Estimated by a model fitted to DFT

Crystal; Method; Remark; Work of separation [J m⁻²]
zirconium dodecaboride (100)/sodium magnesium fluoride (010) interface; surrogate r²SCAN+rVV10; this method failed a lab check: work of separation; 1.04
Ca2AsI(0001)/PbTi3O7(001) interface; surrogate r²SCAN+rVV10; -; 0.25
trigonal germanium dioxide (10-11)/RbTmO2(10-14) interface; surrogate r²SCAN+rVV10; -; 1.3
aluminum diboride (10-11)/NbAu2(10-11) interface; surrogate r²SCAN+rVV10; -; 2.81
Fe3Al2Si4(001)/platinum(II) sulfide (100) interface; surrogate r²SCAN+rVV10; this method failed a lab check: work of separation; 3.5
P63/mmc Pt2Si3(0001) on Pbcn W2C(101); surrogate r²SCAN+rVV10; -; 4.07
HoTl(111)/boron suboxide (10-11) interface; surrogate r²SCAN+rVV10; this method failed a lab check: work of separation; 3.23
PtSb(10-10)/iron(100) interface; surrogate r²SCAN+rVV10; -; 2.65
hafnium diboride (10-11)/trititanium aluminide (20-21) interface; surrogate r²SCAN+rVV10; -; 3.99
calcium magnesium nitride (0001)/CaAgP(0001) interface; surrogate r²SCAN+rVV10; -; 0.73
PdCu3(111)/LaMg3(111) interface; surrogate r²SCAN+rVV10; -; 2.67
YPd3(110)/titanium aluminide (110) interface; surrogate r²SCAN+rVV10; -; 3.75
Fd-3m HfMo2(110) on P21/m ZrS3(001); surrogate r²SCAN+rVV10; this method failed a lab check: work of separation; 2.96
Pna21 ZnSiN2(010) on Pca21 ZrO2(100); surrogate r²SCAN+rVV10; -; 2.92
thallium chloride (110)/yttrium scandate (100) interface; surrogate r²SCAN+rVV10; -; 0.93
titanium carbide (110) (rock salt type) with a niobium(110) overlayer; surrogate r²SCAN+rVV10; this method has passed no lab check, and failed one on pairs that react; 4.99
Cmcm HfGe2(010) on R-3c LaCuO3(10-14); surrogate r²SCAN+rVV10; -; 4.01
cadmium(0001)/molybdenum phosphide (0001) interface; surrogate r²SCAN+rVV10; -; 2.63
I41/amd YSi2(001) on Cmcm CaAg(111); surrogate r²SCAN+rVV10; -; 1.83
tantalum ditelluride (20-1)/platinum manganese (110) interface; surrogate r²SCAN+rVV10; -; 1.37
tungsten carbide (10-10)/Co2FeGa(100) interface; surrogate r²SCAN+rVV10; -; 5.42
I4/mcm Hf2Si(101) on I4/mmm TiGa3(001); surrogate r²SCAN+rVV10; -; 3.31
Pd3Te2(010)/silicon carbide (110) (F-43m) interface; surrogate r²SCAN+rVV10; this method failed a lab check: work of separation; 2.17
Ibam Ba2ZnSb2(010) on Fd-3m C(100); surrogate r²SCAN+rVV10; -; 0.9